ML estimates (not first-principles results).

[ML-r²SCAN] monoclinic Li4Ca2MgSi2N6 in C2/m, #12: mean longitudinal polar phonon = 68 meV
[ML-r2SCAN+rVV10 and r2SCAN] trigonal Sn2Sb2Te5 in P-3m1, #164: mean longitudinal polar phonon = 15 meV
[ML-r2SCAN+rVV10 and r2SCAN] tetragonal HgGa2Te4 (mercury gallium telluride) in P4/nbm, #125: mean longitudinal polar phonon = 16 meV
[ML-r2SCAN+rVV10 and r2SCAN] MnMg2GaTe4 in I-42m: mean longitudinal polar phonon = 28 meV
[ML-r²SCAN] Sr2SnO4 in Pbam: mean longitudinal polar phonon = 62 meV
[ML-r²SCAN] cubic Be3Sc2Th3O12 in Ia-3d, #230: mean longitudinal polar phonon = 73 meV
[ML-r²SCAN] Ba2SiGa2O7 in P-421m: mean longitudinal polar phonon = 53 meV
[ML-r²SCAN] tetragonal Cs4In2HgMo4O18 in I4/mmm, #139: mean longitudinal polar phonon = 32 meV
[ML-r²SCAN] Ag3WO3F3 in R3: mean longitudinal polar phonon = 32 meV
[ML-r²SCAN] triclinic Na2Mo2O7 (sodium dimolybdate) in P-1, #2: mean longitudinal polar phonon = 54 meV
[ML-r2SCAN+rVV10 and r2SCAN] trigonal In3BTe7W2Se5 in P3m1, #156: mean longitudinal polar phonon = 20 meV
[ML-r²SCAN] orthorhombic SrBaOS in Cmc21, #36: mean longitudinal polar phonon = 39 meV
[ML-r²SCAN] monoclinic Ca2LaSbO6 in C2/m, #12: mean longitudinal polar phonon = 59 meV
[ML-r²SCAN] cubic Mg3ZnS4 in P-43m, #215: mean longitudinal polar phonon = 49 meV
[ML-r²SCAN] cubic Sr3Zn5In2Te11 in F-43m, #216: mean longitudinal polar phonon = 18 meV
[ML-r2SCAN+rVV10 and r2SCAN] trigonal Sr2YInS6 in P3, #143: mean longitudinal polar phonon = 32 meV
[ML-r²SCAN] tetragonal Sn3Cu2Sc2O5S2 in I4/mmm, #139: mean longitudinal polar phonon = 38 meV
[ML-r²SCAN] rhombohedral Sr10N5Br4Cl in R-3m, #166: mean longitudinal polar phonon = 39 meV
[ML-r²SCAN] orthorhombic CuSc3O6 in Imma, #74: mean longitudinal polar phonon = 68 meV
[ML-r2SCAN+rVV10 and r2SCAN] tetragonal CdMoSeO6 in P-421m, #113: mean longitudinal polar phonon = 46 meV
[ML-r2SCAN+rVV10 and r2SCAN] triclinic Rb10Cu10Bi2Te5S3 in P1, #1: mean longitudinal polar phonon = 12 meV
[ML-r2SCAN+rVV10 and r2SCAN] monoclinic Mg3ZnSe4 in Pc, #7: mean longitudinal polar phonon = 39 meV
[ML-r²SCAN] LuNbO4 in Pbcn: mean longitudinal polar phonon = 71 meV
[ML-r²SCAN] MgPb(SbO4)2 in C2/m: mean longitudinal polar phonon = 64 meV